| crystal | method | unrelaxed W_sep [J m⁻²] |
|---|---|---|
| 1L-PtSe₂ contacted by PdBi₂ | ML-r2SCAN+rVV10 | 0.4 |
| 1L-SnSe₂ contacted by Bi(011̄2) | ML-r2SCAN+rVV10 | 0.4 |